Predictions of a model fitted to DFT for real and hypothetical materials (not first-principles results).

Calculations on a nitrogen substitutional on oxygen (N_O) in Li2Pt(IO3)6 in P3, trigonal with ML-HSE06 (remark: further charges may be stable) yield a (+/0) charge transition level above the VBM of 1.5 eV.
With ML-r2SCAN+rVV10 with HSE06 band edges, we obtain for interstitial In in InAs in P63mc (remark: further charges may be stable) a (+/0) charge transition level above the VBM of 0.4 eV.
Calculations on a gadolinium substitutional on tantalum (Gd_Ta) in AgCu2TaTe2S2 in Cmm2, orthorhombic with ML-HSE06 (remark: further charges may be stable; 4f levels left out) yield a (+/0) charge transition level above the VBM of 0.1 eV.
With ML-r2SCAN with HSE06 band edges, we obtain for Ag on Sr's site in BaSr2O3 in P-3m1 (remark: further charges may be stable) a (+/0) charge transition level above the VBM of 0.8 eV.
Calculations on chlorine on the oxygen site (Cl_O) in bismuth(III) oxychloride in P4/nmm, tetragonal with ML-r2SCAN+rVV10 with HSE06 band edges (remark: further charges may be stable) yield a (+/0) charge transition level above the VBM of 3.6 eV.
With ML-HSE06, we obtain for an oxygen vacancy defect (Vac_O) in LuAl3O6 in P4/nmm, tetragonal (remark: further charges may be stable) a (+/0) charge transition level above the VBM of 4.0 eV.
Calculations on hydrogen in an interstitial position (H_i) in Ba2GeAs2 in P2_1/c, monoclinic with ML-HSE06 (remark: further charges may be stable) yield a (+/0) charge transition level above the VBM of 0.4 eV.
Calculations on a chlorine substitutional on oxygen (Cl_O) in Ba2ZrTiO6 in Fm-3m, cubic with ML-r2SCAN with HSE06 band edges (remark: further charges may be stable) yield a (+/0) charge transition level above the VBM of 3.7 eV.
Calculations on a chromium substitutional on niobium (Cr_Nb) in stibiocolumbite (NbSbO4) with ML-r2SCAN with HSE06 band edges (remark: further charges may be stable) yield a (+/0) charge transition level above the VBM of 1.0 eV.
Calculations on a native cadmium interstitial (Cd_i) in SrCd(OH)2Cl2 in P3m1, trigonal with ML-HSE06 (remark: further charges may be stable) yield a (+/0) charge transition level above the VBM of 3.7 eV.
With ML-r2SCAN with HSE06 band edges, we obtain for phosphorus on the indium site (P_In) in ordered In0.75Al0.25P in P-43m, cubic (remark: further charges may be stable) a (+/0) charge transition level above the VBM of 1.3 eV.
With ML-HSE06, we obtain for a cobalt substitutional on copper (Co_Cu) in La3Cu3Bi4 in I-43d, cubic (remark: further charges may be stable) a (+/0) charge transition level above the VBM of 0.2 eV.